* rhombohedral Au31InS16 in R-3m: ML-DFT (r2SCAN) (remark: without LO-TO splitting) maximum zone-center phonon frequency (no LO-TO splitting) 392 cm^-1